Output of a DFT surrogate for real and hypothetical materials (not first-principles results)

1. Ti3SnO8 in P-1, Sn monovacancy: ML-r2SCAN with HSE06 band edges (remark: further charges may be stable) transition level above valence band (+1/0) 1.21 eV